Machine-learning estimates, not calculations

## cubic Ir(110)/cubic LaMg2(110) junction
ML-estimated r2SCAN+rVV10 results
work of separation per unit area: 4.32 J/m^2